Surrogate-model predictions

We ran ML-r²SCAN+rVV10 on I4/mcm Ta2B(101) on Pm-3m HoMg(100) and found that its work of separation is 3.34 J/m².

We ran ML-r²SCAN+rVV10 on ThRh₃(110) [Pm3̄m] on a V₂GaC(101̄0) [P6₃/mmc] substrate and found that its work of separation is 3.12 J/m².

When Mg(0001) [P6₃/mmc] on a SrHg(111) [Pm3̄m] substrate is calculated with ML-r²SCAN+rVV10, the work of separation is 1.28 J/m².

We ran ML-r²SCAN+rVV10 on Tl(101̄0) [P6₃/mmc] on a HoS(100) [Fm3̄m] substrate and found that its work of separation is 0.9 J/m².

When Mo₃Ge(110) [Pm3̄n] on a Ga(111) [Cmce] substrate is calculated with ML-r²SCAN+rVV10, the work of separation is 4.33 J/m².

We ran ML-r²SCAN+rVV10 on V₃Si(110) [Pm3̄n] on a KNbO₃(010) [Amm2] substrate (remark: this method failed a lab check: work of separation) and found that its work of separation is 2.26 J/m².

When Cmcm TaB(001) on P63/mmc Zr3Al3C5(0001) is calculated with ML-r²SCAN+rVV10, the work of separation is 3.26 J/m².

When Ti₅Si₃(101̄1) [P6₃/mcm] on a CoPt(100) [P4/mmm] substrate is calculated with ML-r²SCAN+rVV10, the work of separation is 4.97 J/m².